Surrogate-model predictions

Formula  Method  Remark  Result
monoclinic Ga2O3(100)/cubic CaSe(100) junction  ML-estimated r2SCAN+rVV10  -  ideal work of separation (W_sep) 0.45 J m-2
mullite-type Bi2Al4O9(001)/tetragonal AlInP2(001) [zincblende (100)] junction  ML-estimated r2SCAN+rVV10  -  ideal work of separation (W_sep) 0.95 J m-2
fluorite-type NiSi2(110) covered by Zn(0001)  ML-estimated r2SCAN+rVV10  this method has passed no lab check, and failed one on pairs that react  separation work 1.7 J m-2
orthorhombic PtSi(100)/orthorhombic ScGe(010) junction  ML-estimated r2SCAN+rVV10  -  ideal work of separation (W_sep) 2.63 J m-2
Ir(001) on Ta-ended TaN(0001) (ε-TaN structure)  ML-estimated r2SCAN+rVV10  this method has passed no lab check, and failed one on pairs that react  separation work 7.17 J m-2
cubic Sc3InN(111)/tetragonal MoSi2(101) junction  ML-estimated r2SCAN+rVV10  -  ideal work of separation (W_sep) 3.26 J m-2
orthorhombic TaNi3(010)/orthorhombic RuB2(100) junction  ML-estimated r2SCAN+rVV10  -  ideal work of separation (W_sep) 5.3 J m-2
hexagonal Cd(0001)/tetragonal Zr2Ni(101) junction  ML-estimated r2SCAN+rVV10  -  ideal work of separation (W_sep) 2.3 J m-2
trigonal Pr2O2S(01-11)/orthorhombic In4Se3(100) junction  ML-estimated r2SCAN+rVV10  -  ideal work of separation (W_sep) 0.73 J m-2
orthorhombic CrB(111)/cubic BaSnO3(110) junction  ML-estimated r2SCAN+rVV10  this method failed a lab check: work of separation  ideal work of separation (W_sep) 2.17 J m-2
Pm-3n Nb3Sn(111) on P-3m1 SrMg2N2(0001)  ML-estimated r2SCAN+rVV10  this method failed a lab check: work of separation  ideal work of separation (W_sep) 2.67 J m-2
tetragonal Zr3GeO8(001)/tetragonal Ba3SiO5(112) junction  ML-estimated r2SCAN+rVV10  -  ideal work of separation (W_sep) 0.57 J m-2
cubic ThN(110)/orthorhombic NiSi(111) junction  ML-estimated r2SCAN+rVV10  -  ideal work of separation (W_sep) 3.16 J m-2
cubic ScAl3(110)/rhombohedral Ba3Nb2O8(01-12) junction  ML-estimated r2SCAN+rVV10  this method failed a lab check: work of separation  ideal work of separation (W_sep) 1.25 J m-2
fcc Cu(111)/orthorhombic ScSi(010) junction  ML-estimated r2SCAN+rVV10  -  ideal work of separation (W_sep) 2.5 J m-2
R-3m RbNdS2(10-14) on P21/c As2Se3(010)  ML-estimated r2SCAN+rVV10  -  ideal work of separation (W_sep) 0.37 J m-2
tetragonal Ta2Si(211)/NaCl-type LiH(100) junction  ML-estimated r2SCAN+rVV10  this method failed a lab check: work of separation  ideal work of separation (W_sep) 1.25 J m-2
Fd-3m Fe3O4(110) on P63/mmc MnBi(10-10)  ML-estimated r2SCAN+rVV10  -  ideal work of separation (W_sep) 1.26 J m-2
hexagonal YCu5(0001)/tetragonal KN3(001) junction  ML-estimated r2SCAN+rVV10  this method failed a lab check: work of separation  ideal work of separation (W_sep) 0.59 J m-2
cubic Nb3Sn(100)/cubic La(111) junction  ML-estimated r2SCAN+rVV10  -  ideal work of separation (W_sep) 2.7 J m-2
monoclinic TiO(20-1)/NaCl-type NdTe(100) junction  ML-estimated r2SCAN+rVV10  -  ideal work of separation (W_sep) 1.39 J m-2
trigonal Ta2C(0001)/cubic SiGe(110) junction  ML-estimated r2SCAN+rVV10  this method failed a lab check: work of separation  ideal work of separation (W_sep) 4.02 J m-2
monoclinic Ir4Si5(001)/cubic CdSe(110) junction  ML-estimated r2SCAN+rVV10  this method failed a lab check: work of separation  ideal work of separation (W_sep) 1.18 J m-2
tetragonal TaMoN(001)/cubic BaF2(111) junction  ML-estimated r2SCAN+rVV10  this method failed a lab check: work of separation  ideal work of separation (W_sep) 0.87 J m-2
rock salt-type NaCl(001) covered by Au(111)  ML-estimated r2SCAN+rVV10  this method failed a lab check: a work of adhesion's change between two substrates  separation work 0.41 J m-2
Fd-3m Ti2C(111) on Im-3m W(110)  ML-estimated r2SCAN+rVV10  -  ideal work of separation (W_sep) 5.9 J m-2
NaTl-type LiGa(111)/hexagonal CrSb(10-10) junction  ML-estimated r2SCAN+rVV10  -  ideal work of separation (W_sep) 1.09 J m-2
kesterite Cu2ZnSnS4(100)/tetragonal WO3(001) junction  ML-estimated r2SCAN+rVV10  -  ideal work of separation (W_sep) 0.41 J m-2
α-Ta(110)/hexagonal Ta2GaC(0001) junction  ML-estimated r2SCAN+rVV10  -  ideal work of separation (W_sep) 5.75 J m-2
MnP-type NiGe(111) covered by Fe(110)  ML-estimated r2SCAN+rVV10  this method has passed no lab check, and failed one on pairs that react  separation work 3.42 J m-2
hexagonal Tm(0001)/L12 ScRh3(111) junction  ML-estimated r2SCAN+rVV10  -  ideal work of separation (W_sep) 3.98 J m-2
trigonal Zr5Te6(10-11)/tetragonal Ba2ZrO4(001) junction  ML-estimated r2SCAN+rVV10  this method failed a lab check: work of separation  ideal work of separation (W_sep) 0.55 J m-2